| crystal | theory | remark | hole barrier from the first layer into the second layer [eV] |
|---|---|---|---|
| KTa<sub>x</sub>Nb<sub>1−x</sub>O<sub>3</sub> (x = 0.75)/SrTiO<sub>3</sub> heterojunction on a (001) Na<sub>0.5</sub>Ag<sub>0.5</sub>SbO<sub>3</sub> substrate | an ML model of a dielectric-dependent hybrid with spin–orbit coupling | this method failed a lab check | -0.43 |